compound	space group	theory	luminous transmittance of a 10 nm thick film [%]
Ti9In9CoPt2	P4/mmm	ML-r²SCAN	24.3
tetragonal Mn₂Zn₂Sb₉IrRh₆	I4̄2m, #121	ML-r2SCAN+rVV10	25.7
tetragonal Ca₂Pd₂Ti₄P	I4/mmm, #139	ML-r²SCAN	30.7
Ni5Ir3	C2/m	ML-r²SCAN	13.6
hexagonal Hf₄GeSi	P6̄m2, #187	ML-r²SCAN	21.8
Co3Ni2BeGe3	Cmmm	ML-r²SCAN	29.1
monoclinic Cu₃Ag₄Zn₄	C2/m, #12	ML-r²SCAN	47.7
orthorhombic La₁₄TaB₃Ir₇C₇	Pmma, #51	ML-r²SCAN	30.0
monoclinic Zr₂Ge₅Ag₅	C2/m, #12	ML-r²SCAN	18.9
Mg3Pd12Ga	P4/mmm	ML-r²SCAN	21.9
tetragonal Al₂In	I4/mmm, #139	ML-r²SCAN	8.8
ZnPd	P42/mnm	ML-r²SCAN	36.1